ML-estimated bandgap of Ga(ClO₃)₃ at 300 K: 7.07 electronvolts